At room temperature the ML-estimated bulk modulus of CdAl2HgS5 is approximately 43 GPa.
At room temperature the ML-estimated band gap of Ag1.9Cu1.1PS4 (Pmn2_1, orthorhombic) is approximately 1.93 electron volts.
At room temperature the ML-estimated highest zone-center phonon frequency of Ba11Ti2N10 is approximately 555 cm^-1.
At room temperature the ML-estimated κ_L of Cs2GeAs2 (Ibam, orthorhombic) is approximately 0.269 W/(m K).
At room temperature the ML-estimated bulk modulus of Bi4C15O25 is approximately 21 GPa.
At room temperature the ML-estimated dielectric constant of SrIBr is approximately 5.5.
At room temperature the ML-estimated band gap of ZnRu0.58Si0.42O3 is approximately 1.01 electron volts.
At room temperature the ML-estimated band gap of GdCo0.9Fe0.1O3 is approximately 1.17 electron volts.